Surrogate-model predictions.

BaSrIn2 (Fm-3m) by ML-DFT (r2SCAN) -> hydrostatic bulk modulus 27 GPa
YBe<sub>2</sub>Al<sub>2</sub>Ca (P4/mmm) by ML-DFT (r2SCAN) -> interband ε2 (1.5 eV) 18.5